Task: estimate the ML-r2SCAN+rVV10 with HSE06 band edges result for Cu (111) [Fm-3m]/RuGa2 (010) [Fddd] (remark: this method failed a lab check).
Answer: electron barrier 0.8 eV